* Y$_3$Co$_4$Si$_4$ (121) (space group Immm): ML-RPBE adsorption energy of H by RPBE -0.70 eV
* Ca$_4$La$_4$In$_3$Sb$_3$Se$_8$ (space group R3m): ML-r²SCAN+rVV10 plasma frequency 1.10 eV
* (TiO$_2$)$_{0.693}$(Y$_2$O$_3$)$_{0.307}$ glass: ML-r²SCAN with HSE06's shift (remark: a learned potential made the glass; this method failed a lab check) predicted Tauc gap 4.36 eV
* YNi2PaO6 (space group P21/c): ML-r²SCAN+U electron effective mass 23.1 electron masses
* Zr$_4$Co$_6$IrPt$_2$Rh$_3$ (space group Cmc2$_1$): ML-r²SCAN shear modulus 81 GPa
* Cs4K2U3F24 (space group R3m): ML-HSE predicted band gap 4.45 eV
* Ni3Sb on ZnO(0001): ML-r²SCAN with HSE06 band edges (remark: this method failed a lab check) electron barrier -0.19 eV
* MnRu (space group Imma): ML-r²SCAN predicted band gap 0.00 eV
* Mn$_2$Cu$_{15}$Mo$_3$ (space group Pmmn), v$_\text{Cu}$[0], Cu-rich: ML-r²SCAN formation energy 1.16 eV
* NiBrCl (space group Cmmm): ML-r²SCAN+rVV10 hole mass 1.42 m_e
* Sr$_2$(NO$_3$)(OH)$_3$ (space group P$\bar{6}$2m), F$_\text{O}$: ML-DD-RSH-CAM (remark: further charges may be stable) transition level above valence band (+1/0) 2.54 eV
* kieserite (MgSO$_4$·H$_2$O), N$_\text{O}$, in the growth that favours it most: ML-r²SCAN with HSE06 band edges (remark: further charges may be stable) formation energy with Fermi level in mid gap 2.54 eV